- InAs/Al0.5625Ga0.4375As0.125Sb0.875 on AlP0.0625Sb0.9375(001): ML-HSE06 with spin–orbit coupling (remark: this method failed a lab check) E_c(Al0.5625Ga0.4375As0.125Sb0.875) - E_c(InAs) 1.30 eV
- interface between B0.9Ti0.1O1.13N0.28 and InP: ML-r2SCAN with hybrid band edges (remark: a learned potential made the glass; this method failed a lab check) conduction band discontinuity (barrier for electrons) 3.28 eV
- amorphous Ga60Y35Si5 oxynitride with 50% N: ML-r2SCAN (remark: a learned potential made the glass) static k value 16.1
- film of Sc3Ir on HfO2: ML-r2SCAN (remark: a learned potential made the glass) unrelaxed interfacial separation energy per unit area 3.60 J/m²
- Ca2FeMoO6 in P21/c, (10-2) surface: ML-r2SCAN work function Φ 3.48 eV
- Pd5GeAs in I422: ML-HSE06 predicted energy gap 0.00 eV
- TiO2 in Pbcn, Nb on Ti's site: ML-HSE06 (remark: further charges may be stable) (0/-) CTL above the VBM 4.07 eV
- Ca3SnO4(O2) in Pmc21: ML-r2SCAN+rVV10 E_f -2.58 eV/atom